Estimated by a model fitted to DFT

{"compound": "β-Si3N4", "system": "complex of a V_N vacancy and an O interstitial", "method": "ML-estimated HSE06", "pair binding energy (v_N(+1) + O_i(+1) → v_N–O_i(+2)) [eV]": 3.03}
{"compound": "wurtzite AlN", "system": "K at an Al site next to K in place of one Al atom", "method": "ML-estimated HSE06", "binding energy (positive if they attract) (K_Al(-1) + K_Al(-1) → K_Al–K_Al(-2)) [eV]": 0.76}
{"compound": "HfZrO4", "space_group": "Pc", "system": "Sr on Hf's site next to W on Hf's site, an ordered alloy", "method": "ML-predicted HSE06", "Fermi-level-dependent binding energy at the host's own trapped hole's level [eV]": -0.23}
{"compound": "m-ZrO2", "system": "W on Zr's site next to interstitial Mn", "method": "ML-estimated HSE06", "binding energy for W_Zr(+1) + Mn_i(+1) → W_Zr–Mn_i(+2) [eV]": 0.39}
{"compound": "rock-salt MgO", "system": "nearest-neighbour configuration of an empty Mg lattice site and a vacancy left by a missing Mg atom", "method": "ML-HSE06", "binding energy (positive if they attract) (v_Mg(-1) + v_Mg(-1) → v_Mg–v_Mg(-2)) [eV]": 0.85}
{"compound": "zinc-blende ZnS", "space_group": "F-43m", "system": "nearest-neighbor pair of substitutional O on the S sublattice and a Hf atom occupying a Zn site", "method": "ML-estimated HSE06", "binding energy associated with Hf_Zn(+1) + O_S(0) → Hf_Zn–O_S(+1) [eV]": 0.38}
{"compound": "zinc-blende SiGe", "system": "nearest-neighbor pair of a N interstitial and a vacant Si site, an ordered alloy", "method": "ML-HSE06", "association energy for v_Si(0) + N_i(0) → v_Si–N_i(0) [eV]": 1.87}
{"compound": "polar orthorhombic HfO2", "system": "nearest-neighbour configuration of the O_i defect and one La atom in place of a host Hf atom", "method": "ML-predicted HSE06", "complex binding energy with E_F at the host's own trapped hole's level [eV]": 0.51}
{"compound": "rutile TiO2", "system": "extra Ni atom between lattice sites and one Br atom in place of a host O atom on neighbouring sites", "method": "ML-HSE06", "binding energy (positive if they attract) (between neutral defects) [eV]": 0.09}
{"compound": "wurtzite GaN", "system": "1NN complex of the N monovacancy with an interstitial Li atom", "method": "ML-estimated HSE06", "binding energy when E_F lies at mid-gap [eV]": -0.19}
{"compound": "zinc-blende SiC", "system": "O interstitial beside Te in place of one Si atom", "method": "ML-predicted HSE06", "binding energy for Te_Si(+2) + O_i(0) → Te_Si–O_i(+2) [eV]": -0.01}
{"compound": "diamond cubic elemental silicon", "space_group": "Fd-3m", "system": "interstitial Li atom paired with an interstitial vanadium atom", "method": "ML-estimated HSE06", "binding energy (positive if they attract) (Li_i(+1) + vanadium_i(+1) → Li_i–vanadium_i(+2)) [eV]": -0.05}
{"compound": "beta-Ga2O3", "space_group": "C2/m", "system": "Te replacing an O atom paired with interstitial H", "method": "ML-estimated HSE06", "binding energy when E_F lies at the host's own trapped hole's level [eV]": -0.9}
{"compound": "α-Al2O3", "system": "first-neighbour pair formed by one Lu atom in place of a host Al atom and the La_Al substitutional defect", "method": "ML-estimated HSE06", "complex binding energy for total charge -2 [eV]": 0.35}
{"compound": "α-quartz SiO2", "system": "Na interstitial beside Lu at a Si site", "method": "ML-predicted HSE06", "energy lowering upon pairing, Lu_Si(-1) + Na_i(+1) → Lu_Si–Na_i(0) [eV]": 1.37}
{"compound": "cubic Y2O3", "space_group": "Ia-3", "system": "Cu substituting for Y in the first coordination shell of substitutional Sc on the Y site", "method": "ML-HSE06", "binding energy of the complex formed via Cu_Y(+1) + Sc_Y(+1) → Cu_Y–Sc_Y(+2) [eV]": 0.43}
{"compound": "cubic GaAs", "system": "nearest-neighbor pair of a F interstitial and Se at an As site", "method": "estimated HSE06", "binding energy evaluated at the valence band's top [eV]": 0.02}
{"compound": "wurtzite BeO", "system": "one H atom in an interstitial position as a nearest neighbour of Ga substituting for Be", "method": "surrogate HSE06", "E_B (neutral) [eV]": 5.01}
{"compound": "alpha-SnO", "system": "extra, interstitial Li atom beside As on the O site", "method": "ML-HSE06", "pair binding energy (As_O(-1) + Li_i(+1) → As_O–Li_i(0)) [eV]": 0.51}
{"compound": "rutile SnO2", "system": "nearest-neighbor pair of a Mg_Sn substitution and substitutional hafnium on the tin sublattice", "method": "ML-estimated HSE06", "binding energy (positive if they attract) (between neutral defects) [eV]": 0.53}
{"compound": "quartz-type GeO2", "system": "Si on Ge's site next to interstitial Na", "method": "ML-HSE06", "pair binding energy for a Fermi level at mid-gap [eV]": -0.03}
{"compound": "hexagonal La2O3", "space_group": "P-3m1", "system": "nearest-neighbour configuration of an extra O atom between lattice sites and the W-on-La substitution", "method": "surrogate HSE06", "binding energy (positive if they attract) (W_La(+2) + O_i(-2) → W_La–O_i(0)) [eV]": 1.21}
{"compound": "2H-MoS2", "space_group": "P63/mmc", "system": "Sb_Mo substitution paired with a Se_S substitution", "method": "estimated HSE06", "binding energy for E_F pinned at the conduction band's bottom [eV]": -0.06}
{"compound": "cubic BN", "system": "C atom occupying a N site paired with Nb on the B site", "method": "ML-predicted HSE06", "binding energy for C_N(-1) + Nb_B(0) → C_N–Nb_B(-1) [eV]": 0.21}